ML estimates for real and hypothetical materials (not simulated directly)

When SrIF [R-3m] (at 300 K) is calculated with ML-r²SCAN, the κL (isotopically pure) is 2.1 W m-1 K-1. We ran ML-r2SCAN+U on CaFeCrO4 [P4122] (at 300 K) and found that its κL (isotopically pure) is 11 W m-1 K-1. We ran ML-r2SCAN+rVV10 on In₄Te₉Zn₃ [C2] and found that its isotopically pure average lattice thermal conductivity at 300 K (r2SCAN, BTE) is 3.1 W m-1 K-1. When O₁₁Sc₂Te₄ [C2/c] (for T = 300 K) is calculated with ML-r²SCAN, the κL (isotopically pure) is 2.6 W m-1 K-1. We ran ML-r²SCAN on AgAsCaO₄ [Cmcm] (for T = 300 K) and found that its κL (isotopically pure) is 2.8 W m-1 K-1. We ran ML-r²SCAN on C₁₁H₁₅BINO₄ [P2₁] (for T = 300 K) and found that its κL (isotopically pure) is 1.1 W m-1 K-1. We ran ML-r²SCAN on Ba₄HfO₈Sn [P2₁/c] (for T = 300 K) and found that its κL (isotopically pure) is 2.5 W m-1 K-1. When Al₄CuInS₈ [I4₁/amd] (temperature: 300) is calculated with ML-r2SCAN+rVV10, the isotopically pure average lattice thermal conductivity at 300 K (r2SCAN, BTE) is 5 W m-1 K-1.